ML estimates for known or invented materials

When amorphous P45B28Hf21Mo6 oxide is calculated with ML-r2SCAN with HSE06's shift (remark: a learned potential made the glass; this method failed a lab check), the predicted Tauc bandgap Eg is 4.76 eV.
When a-Si0.48In0.44La0.08O1.74 is calculated with ML-r2SCAN with HSE06's shift (remark: a learned potential made the glass; this method failed a lab check), the predicted Tauc bandgap Eg is 3.98 eV.
We ran ML-r2SCAN with HSE06's shift on amorphous gallium zinc oxynitride (Ga0.82Zn0.18O1.061N0.233) (remark: a learned potential made the glass; this method failed a lab check) and found that its predicted Tauc bandgap Eg is 2.85 eV.
We ran ML-r2SCAN with HSE06's shift on amorphous B91Ta9 oxide (remark: a learned potential made the glass; this method failed a lab check) and found that its predicted Tauc bandgap Eg is 5.88 eV.
When amorphous Zr55Ta28Si17 oxide is calculated with ML-r2SCAN with HSE06's shift (remark: a learned potential made the glass; this method failed a lab check), the predicted Tauc bandgap Eg is 4.98 eV.
When amorphous Sn32Ti30Y23Ba15 oxide is calculated with ML-r2SCAN with HSE06's shift (remark: a learned potential made the glass; this method failed a lab check), the predicted Tauc bandgap Eg is 4.28 eV.
We ran ML-r2SCAN with HSE06's shift on a-Si0.85Al0.15Ox (remark: a learned potential made the glass; this method failed a lab check) and found that its predicted Tauc bandgap Eg is 7.19 eV.
When a-Nb0.67Si0.33O2.33 is calculated with ML-r2SCAN with HSE06's shift (remark: a learned potential made the glass; this method failed a lab check), the predicted Tauc bandgap Eg is 4.37 eV.